Machine-learning estimates, not calculations

GeO2 (P42/mnm), In migration by the vacancy mechanism, rutile, on Ge's site, paired with a vacancy of Ge, charge -5 by estimated HSE06 -> activation energy for migration 2.55 eV
Au (Fm-3m), vacancy-mediated Ca diffusion, fcc, on Au's site, paired with a vacancy of Au by ML-estimated r2SCAN -> kinetic barrier to long-range diffusion 0.96 eV
germanium, Mn substituting Ge and migrating via a Ge vacancy, q = +2 by ML-HSE06 -> diffusion barrier 1.17 eV
ZrO2 (P42/nmc), +2 state of Ni on interstitial sites, tetragonal by ML-predicted HSE06 -> hopping barrier for long-range diffusion 2.14 eV
zinc blende BAs, migration of the vanadium interstitial, +2 charge state by estimated HSE06 -> migration barrier 2.73 eV
HfSiO4 (I41/amd), interstitial Ar in the 0 charge state, zircon-type by ML-predicted r2SCAN -> diffusion barrier 0.17 eV
SiC (P63mc), S migration by the vacancy mechanism, 4H, on C's site, paired with a vacancy of C, charge +1 by ML-r2SCAN -> migration barrier 4 eV
Si3N4 (P63/m), +1 state of Pt_int, β-phase by estimated HSE06 -> diffusion barrier 0.53 eV
C (Fd-3m), Ag_i in charge state +1, diamond-cubic by surrogate r2SCAN -> hopping barrier for long-range diffusion 2.28 eV
ZrN (Fm-3m), Mg substituting Zr and migrating via a Zr vacancy, rock-salt by ML-r2SCAN -> migration barrier 3.53 eV
rock-salt MgO, C atom at an interstitial site with charge -2 by surrogate HSE06 -> energy barrier for diffusion (excluding formation) 2.23 eV
SiO2 (P3221), Cd on interstitial sites in the 0 charge state, α-quartz by estimated r2SCAN -> energy barrier for diffusion (excluding formation) 0.12 eV